Machine-learning estimates, not calculations

cubic Si(110) on top of trigonal Mg3Nb6O11(0001) was studied in surrogate r²SCAN+rVV10, where its ideal work of separation (W_sep) equals 1.3 J/m².
cubic HfC(100) on top of tetragonal TaNi2(001) was studied in surrogate r²SCAN+rVV10, where its ideal work of separation (W_sep) equals 4.3 J/m².